Machine-learning estimates, not calculations

## TiN(001) on LiYF4(101) (scheelite structure)
ML-r2SCAN+rVV10 results
remark: this method failed a lab check: a work of adhesion's change between two substrates
interface separation energy: 0.58 J m-2